AuAlTe2 (Ibam), interstitial H / ML-DD-RSH-CAM (remark: further charges may be stable) / (0/+) defect level above the top of the valence band: 1.11 eV
SrZnSe2 (P2_12_12), Se_Zn center / ML-r2SCAN+rVV10 with HSE06 band edges (remark: further charges may be stable) / (0/+) defect level above the top of the valence band: 0.55 eV
Y2O2Te (I4/mmm), C_O center / ML-HSE06 (remark: further charges may be stable) / (0/+) defect level above the top of the valence band: 0.38 eV
ordered Mg0.2Cd0.8S (I-4), S_i center / ML-HSE06 (remark: further charges may be stable) / (0/+) defect level above the top of the valence band: 0.57 eV
MoSi2 (P6222), P on Si's site / ML-r2SCAN with HSE06 band edges (remark: further charges may be stable) / (0/+) defect level above the top of the valence band: 0.51 eV
Ca4SiN4 (P21/c), Nd on Ca's site / ML-r2SCAN with HSE06 band edges (remark: further charges may be stable; 4f levels left out) / (0/+) defect level above the top of the valence band: 2.39 eV
double perovskite Ca2ScSbO6, Fe_Sc center / ML-HSE06 (remark: further charges may be stable) / (0/+) defect level above the top of the valence band: 0.73 eV
AuAlFe2O6 (C2/c), Si_Al center / ML-r2SCAN with HSE06 band edges (remark: further charges may be stable) / (0/+) defect level above the top of the valence band: 2.28 eV
C13H15CdI2N5 (P-1), N_Cd center / ML-HSE06 (remark: further charges may be stable) / (0/+) defect level above the top of the valence band: 0.97 eV
ZnFe2O4 (Fd-3m), Fe_i center / ML-HSE06 (remark: further charges may be stable) / (0/+) defect level above the top of the valence band: 2.97 eV
Cs6RbLi2F9 (P2_1/c), Li_F center / ML-DD-RSH-CAM (remark: further charges may be stable) / (0/+) defect level above the top of the valence band: 7.89 eV
cubic Mg3N2, Al_Mg center / ML-HSE06 (remark: further charges may be stable) / (0/+) defect level above the top of the valence band: 2.71 eV
Tl4TiO4 (P21/c), O on Ti's site / ML-HSE06 (remark: further charges may be stable) / (0/+) defect level above the top of the valence band: 0.72 eV
Ca3La6Hf3Si2O22 (P-1), V_O center / ML-HSE06 (remark: further charges may be stable) / (0/+) defect level above the top of the valence band: 4.70 eV
ordered Zr0.75Ti0.25O2 (I-42m), Nb_Zr center / ML-r2SCAN with HSE06 band edges (remark: further charges may be stable) / (0/+) defect level above the top of the valence band: 3.91 eV
MgGa4As4S (R3m), Ga_Mg center / ML-r2SCAN with HSE06 band edges (remark: further charges may be stable) / (0/+) defect level above the top of the valence band: 1.48 eV
Ba4HfO6 (R-3c), F_O center / ML-r2SCAN with HSE06 band edges (remark: further charges may be stable) / (0/+) defect level above the top of the valence band: 4.50 eV
Sr3In2P4 (C2/c), In_Sr center / ML-HSE06 (remark: further charges may be stable) / (0/+) defect level above the top of the valence band: 0.76 eV
Sc3AlO6 (Cmc21), O vacancy / ML-r2SCAN with HSE06 band edges (remark: further charges may be stable) / (0/+) defect level above the top of the valence band: 4.35 eV
Ca2Fe6O11 (Pnnm), V_O center / ML-r2SCAN with HSE06 band edges (remark: further charges may be stable) / (0/+) defect level above the top of the valence band: 2.22 eV
Tm2Si2O7 (Fd-3m), Si on Tm's site / ML-HSE06 (remark: further charges may be stable; 4f levels left out) / (0/+) defect level above the top of the valence band: 5.02 eV
SrNiF6 (R-3m), O_F center / ML-HSE06 (remark: further charges may be stable) / (0/+) defect level above the top of the valence band: 0.96 eV
ordered Mg0.5Hg0.25Cd0.25S (I-42m), In_Cd center / ML-r2SCAN with HSE06 band edges (remark: further charges may be stable) / (0/+) defect level above the top of the valence band: 2.54 eV
In2O3 (R-3c), Er on In's site / ML-HSE06 (remark: further charges may be stable; 4f levels left out) / (0/+) defect level above the top of the valence band: 0.30 eV
CaTi2O5 (Pbam), Cr_Ti center / ML-r2SCAN with HSE06 band edges (remark: further charges may be stable) / (0/+) defect level above the top of the valence band: 1.83 eV
Ca2Ta2O7 (C2/m), Zn_Ta center / ML-HSE06 (remark: further charges may be stable) / (0/+) defect level above the top of the valence band: 1.53 eV
ordered Cd0.75Zn0.25Se (P-43m), H_i center / ML-HSE06 (remark: further charges may be stable) / (0/+) defect level above the top of the valence band: 1.65 eV
ordered CdSn0.5Si0.5As2 (I-4), Dy_Cd center / ML-HSE06 (remark: further charges may be stable; 4f levels left out) / (0/+) defect level above the top of the valence band: 0.89 eV
Rb2Se (Fm-3m), H_i center / ML-r2SCAN+rVV10 with HSE06 band edges (remark: further charges may be stable) / (0/+) defect level above the top of the valence band: 1.60 eV
MgTiO3 (R3c), interstitial H / ML-HSE06 (remark: further charges may be stable) / (0/+) defect level above the top of the valence band: 4.23 eV
SrMgSi (Pnma), V_Si center / ML-r2SCAN with HSE06 band edges (remark: further charges may be stable) / (0/+) defect level above the top of the valence band: 0.35 eV
NaMnSb (P4/nmm), Na_Mn center / ML-r2SCAN with HSE06 band edges (remark: further charges may be stable) / (0/+) defect level above the top of the valence band: 0.01 eV